Surrogate-model predictions

Crystal  Space group  System  Method  Remark  Result
zirconium(IV) silicate  I41/amd  complex formed by boron incorporated on the zirconium sublattice and calcium incorporated on the zirconium sublattice  ML-HSE  shallow levels aren't counted  (0/+) level relative to the valence band maximum 0.53 eV
bixbyite diindium trioxide  -  complex formed by antimony incorporated on the indium sublattice and an oxygen vacancy defect  ML-predicted HSE  -  binding energy of the complex (Sb_In²⁺ + Vac_O⁺ + 2 e⁻ ⇌ (Sb_In-Vac_O)⁺, positive means attraction) 0.27 eV
BN  F-43m  Cl on N's site next to Re on B's site  ML-predicted HSE  shallow levels aren't counted  (3+/4+) level's depth below the conduction band minimum 4.47 eV
indium monophosphide  -  complex formed by carbon incorporated on the indium sublattice and scandium incorporated on the indium sublattice  ML-HSE  -  binding energy of the complex (C_In⁺ + Sc_In⁰ ⇌ (C_In-Sc_In)⁺, positive means attraction) 0.11 eV
aluminium nitride  -  complex formed by beryllium incorporated on the aluminum sublattice and scandium incorporated on the aluminum sublattice  ML-predicted HSE  shallow levels aren't counted  (-/0) level relative to the valence band maximum 1.04 eV
alpha-aluminum(III) oxide  -  complex formed by carbon incorporated on the aluminum sublattice and selenium incorporated on the oxygen sublattice  ML-predicted HSE  shallow levels aren't counted  (5-/4-) level relative to the valence band maximum 7.36 eV
CuAu-I ordered InGaAs2  -  complex formed by boron incorporated on the gallium sublattice and the manganese interstitial, ordered arrangement of the alloy atoms  ML-HSE  -  binding energy of the complex (B_Ga⁰ + Mn_i⁰ ⇌ (B_Ga-Mn_i)⁰, positive means attraction) 0.23 eV
α-SnO  P4/nmm  La on Sn's site next to Si on Sn's site  ML-estimated HSE  shallow levels aren't counted  (-/+) level relative to the valence band maximum 0.4 eV
2H-tungsten(IV) selenide  -  complex formed by calcium incorporated on the tungsten sublattice and oxygen incorporated on the selenium sublattice  surrogate HSE  -  binding energy of the complex (neutral defects, positive means attraction) 1.1 eV
Ge  Fd-3m  Se migration by the vacancy mechanism, diamond-cubic, on Ge's site, paired with a vacancy of Ge, charge 0  surrogate HSE  -  migration barrier 1.46 eV
elemental silicon  -  complex formed by the carbon interstitial and the copper interstitial  ML-estimated HSE  -  binding energy of the complex (neutral defects, positive means attraction) 1.4 eV
indium gallium zinc oxide  P2/m  complex formed by iodine incorporated on the oxygen sublattice and nitrogen incorporated on the oxygen sublattice, ordered arrangement of the alloy atoms  ML-predicted HSE  -  binding energy of the complex (I_O⁺ + N_O²⁺ ⇌ (I_O-N_O)³⁺, positive means attraction) -0.06 eV
hafnium zirconate  Pc  complex formed by zinc incorporated on the hafnium sublattice and an oxygen vacancy defect, ordered arrangement of the alloy atoms  estimated HSE  shallow levels aren't counted  (4-/2-) level's depth below the conduction band minimum 0.26 eV
3C-carborundum  F-43m  complex formed by boron incorporated on the silicon sublattice and tellurium incorporated on the carbon sublattice  surrogate HSE  -  binding energy of the complex (B_Si⁻ + Te_C²⁺ ⇌ (B_Si-Te_C)⁺, positive means attraction) 2.35 eV
ferroelectric orthorhombic hafnium(IV) oxide  -  complex formed by boron incorporated on the hafnium sublattice and nitrogen incorporated on the oxygen sublattice  ML-estimated HSE  shallow levels aren't counted  (8-/4-) level relative to the valence band maximum 6.08 eV
cubic Sc2O3  Ia-3  K on Sc's site next to Nb on Sc's site  ML-estimated HSE  shallow levels aren't counted  (2-/-) level relative to the valence band maximum 4.8 eV